A fitted model's guesses for materials that may not exist:

* PdCoO₂(011̄2) (R3̄m)/Bi₂In₄S₉(100) (P2₁/m): ML-r²SCAN+rVV10 (remark: this method failed a lab check) ideal work of separation (W_sep) 0.65 J/m2
* CaMg₂As₂(0001) (P3̄m1)/AlAs(100) (F4̄3m), fit 2: ML-r²SCAN+rVV10 (remark: this method failed a lab check) ideal work of separation (W_sep) 1.22 J/m2
* LaSF(001) (P4/nmm)/BeSe(110) (F4̄3m): ML-r²SCAN+rVV10 (remark: this method failed a lab check) ideal work of separation (W_sep) 0.42 J/m2
* Fm-3m YP(100) on I-42d CuBSe2(101): ML-r²SCAN+rVV10 (remark: this method failed a lab check) ideal work of separation (W_sep) 0.96 J/m2
* ThSe(100) (Fm3̄m)/Al₂O₃(011̄2) (R3̄c): ML-r²SCAN+rVV10 (remark: this method failed a lab check) ideal work of separation (W_sep) 1.03 J/m2
* NbPd₃(101) (I4/mmm)/K₂PtCl₄(001) (P4/mmm): ML-r²SCAN+rVV10 (remark: this method failed a lab check) ideal work of separation (W_sep) 1.16 J/m2
* NbN(100) (Fm3̄m)/InTaO₄(010) (P2/c): ML-r²SCAN+rVV10 (remark: this method failed a lab check) ideal work of separation (W_sep) 1.81 J/m2
* Ta₂Ni(211) (I4/mcm)/YPt₃(111) (Pm3̄m): ML-r²SCAN+rVV10 (remark: this method failed a lab check) ideal work of separation (W_sep) 4.60 J/m2
* DyCl₃(010) (Cmcm)/PtP₂(110) (Pa3̄): ML-r²SCAN+rVV10 (remark: this method failed a lab check) ideal work of separation (W_sep) 0.24 J/m2
* LiOH(001) (P4/nmm)/CdSe(110) (F4̄3m), fit 2: ML-r²SCAN+rVV10 (remark: this method failed a lab check) ideal work of separation (W_sep) 0.15 J/m2
* Pm-3m MgPd(110) on Fd-3m MgIn2S4(100): ML-r²SCAN+rVV10 (remark: this method failed a lab check) ideal work of separation (W_sep) 1.41 J/m2
* Cmcm VB(010) on I41md NbAs(103): ML-r²SCAN+rVV10 (remark: this method failed a lab check) ideal work of separation (W_sep) 3.69 J/m2
* HfO₂(111) (Fm3̄m)/AlF₃(0001) (R3̄c): ML-r²SCAN+rVV10 (remark: this method failed a lab check) ideal work of separation (W_sep) 1.58 J/m2
* Pnma BaCu2Se2(101) on R-3m Ca2PI(0001): ML-r²SCAN+rVV10 (remark: this method failed a lab check) ideal work of separation (W_sep) 0.38 J/m2
* LaH₂(111) (Fm3̄m)/SrMg₂Sb₂(0001) (P3̄m1): ML-r²SCAN+rVV10 (remark: this method failed a lab check) ideal work of separation (W_sep) 0.94 J/m2
* In₄Te₃(100) (Pnnm)/ZnGa₂O₄(100) (Fd3̄m): ML-r²SCAN+rVV10 (remark: this method failed a lab check) ideal work of separation (W_sep) 1.19 J/m2
* I41/amd Sn(100) on F-43m AlAs(110): ML-r²SCAN+rVV10 (remark: this method failed a lab check) ideal work of separation (W_sep) 0.67 J/m2
* YZn(111) (Pm3̄m)/GaP(110) (F4̄3m): ML-r²SCAN+rVV10 (remark: this method failed a lab check) ideal work of separation (W_sep) 2.29 J/m2
* Sr₂In₂O₅(100) (Ima2)/BeO₂H₂(001) (P2₁2₁2₁), fit 2: ML-r²SCAN+rVV10 (remark: this method failed a lab check) ideal work of separation (W_sep) 1.56 J/m2
* K₂SO₄(100) (Pnma)/Ru(101̄0) (P6₃/mmc): ML-r²SCAN+rVV10 (remark: this method failed a lab check) ideal work of separation (W_sep) 0.85 J/m2
* AgCl(100) (Fm3̄m)/RbHoO₂(101̄1) (R3̄m): ML-r²SCAN+rVV10 (remark: this method failed a lab check) ideal work of separation (W_sep) 0.72 J/m2
* IrO₂(100) (P4₂/mnm)/Si(100) (Fd3̄m), fit 4: ML-r²SCAN+rVV10 (remark: this method failed a lab check) ideal work of separation (W_sep) 3.99 J/m2
* ZnF₂(100) (P4₂/mnm)/AlGaAs₂(001) (P4̄m2) [zincblende (100)]: ML-r²SCAN+rVV10 (remark: this method failed a lab check) ideal work of separation (W_sep) 0.53 J/m2
* TmN(100) (Fm3̄m)/LaH₂(110) (Fm3̄m): ML-r²SCAN+rVV10 (remark: this method failed a lab check) ideal work of separation (W_sep) 1.11 J/m2
* SrIn₂P₂(101̄2) (P6₃/mmc)/Cu₂O(110) (Pn3̄m): ML-r²SCAN+rVV10 (remark: this method failed a lab check) ideal work of separation (W_sep) 1.72 J/m2
* Cm AlGa3N4(010) [wurtzite (11-20)] on Amm2 BaTiO3(100): ML-r²SCAN+rVV10 (remark: this method failed a lab check) ideal work of separation (W_sep) 2.56 J/m2
* Rb₂S(111) (Fm3̄m)/Co₂MnAl(110) (Fm3̄m): ML-r²SCAN+rVV10 (remark: this method failed a lab check) ideal work of separation (W_sep) 0.47 J/m2
* NbAs₂(201̄) (C2/m)/BaGeO₃(001) (P2₁2₁2₁): ML-r²SCAN+rVV10 (remark: this method failed a lab check) ideal work of separation (W_sep) 0.63 J/m2
* In(001) (I4/mmm)/AgCoO₂(0001) (P6₃/mmc): ML-r²SCAN+rVV10 (remark: this method failed a lab check) ideal work of separation (W_sep) 2.36 J/m2
* Ti₅Se₄(110) (I4/m)/Rh(110) (Fm3̄m), fit 2: ML-r²SCAN+rVV10 (remark: this method failed a lab check) ideal work of separation (W_sep) 2.71 J/m2
* Li(111) (Im3̄m)/LiPd(0001) (P6̄m2): ML-r²SCAN+rVV10 (remark: this method failed a lab check) ideal work of separation (W_sep) 2.80 J/m2
* Fe(100) (Im3̄m)/YF₃(010) (Pnma): ML-r²SCAN+rVV10 (remark: this method failed a lab check) ideal work of separation (W_sep) 0.59 J/m2